Learned estimates of DFT results for possibly hypothetical materials (not first-principles results).

With ML-r2SCAN, we obtain for Pt2FeIn (P4/mmm) (remark: probably metallic, and in good metals electrons carry most of the heat) a κ$_{min}$ of 0.738 W m-1 K-1.
With ML-r2SCAN, we obtain for SrZn2Ge2As2P2Rh5 (P-4m2) (remark: probably metallic, and in good metals electrons carry most of the heat) a κ$_{min}$ of 0.86 W m-1 K-1.
Calculations on Pd$_{7}$As (Fm-3m) with ML-r2SCAN yield an imaginary part of the interband dielectric function at 0.5 eV of 129.
Calculations on CrLaSe$_{3}$ (Pnma) with ML-r2SCAN yield an electron polaron effective mass of 0.69 m₀.
With ML-r2SCAN, we obtain for Zn$_{13}$Ga$_{3}$ (P2$_{1}$2$_{1}$2$_{1}$) a cohesive energy of the solid of 1.70 eV atom⁻¹.
Calculations on Ni$_{5}$MgLu$_{2}$Ce (R3m) with ML-r2SCAN yield a density of electronic states at ε$_{F}$ of 0.685 per eV per atom.
With ML-r2SCAN, we obtain for IrHfB$_{4}$ (Cmmm) a real part of the dielectric function at 633 nm of 4.2.
With ML-r2SCAN+rVV10 shifted to the HSE06 gap, we obtain for Ga$_{2}$S$_{3}$ (Cmc2$_{1}$) a direct-transition absorption coefficient α(589 nm) of 0.0 per μm.